Calculated results with some random noise added

{"compound": "β-Ga2O3", "system": "Be_Ga substitution next to Fe on the Ga site", "method": "approximate HSE06", "+1/0 thermodynamic level (from VBM) [eV]": 0.71}
{"compound": "α-Al2O3", "space_group": "R-3c", "system": "Si on the Al sublattice paired with the N_O substitutional defect at nearest-neighbour distance", "method": "approximate HSE06", "thermodynamic +2/+1 level above the valence band [eV]": 0.62}
{"compound": "YOF", "system": "B_i, q = -1, rhombohedral", "method": "approximate r2SCAN", "remark": "At the lowest form the closed shell isn't the lowest electronic state", "diffusion barrier (within the (0 0 1) plane) [eV]": 1.06}
{"compound": "wurtzite GaN", "space_group": "P63mc", "system": "Li_i defect in the first coordination shell of Ca at a site normally held by Ga", "method": "approximate HSE06", "complex binding energy for total charge 0 [eV]": 0.64}
{"compound": "diamond cubic Si", "space_group": "Fd-3m", "system": "one C atom in place of a host Si atom and substitutional Bi on the Si site side by side", "method": "approximate HSE06", "pair binding energy at total charge +1 [eV]": -0.01}
{"compound": "monoclinic HfO2", "system": "C on O's site next to Mg on Hf's site", "method": "approximate HSE06", "transition level for +2/+1 relative to the VBM [eV]": 3.57}
{"compound": "rhombohedral LiTaO3", "system": "interstitial Hf atom, q = +4", "method": "approximate HSE06", "migration barrier (within the (0 0 1) plane) [eV]": 4.28}
{"compound": "baddeleyite (ZrO2)", "system": "Ga on Zr's site next to Nb on Zr's site", "method": "approximate HSE06", "pair binding energy (Ga_Zr(-1) + Nb_Zr(0) → Ga_Zr–Nb_Zr(-1)) [eV]": 0.04}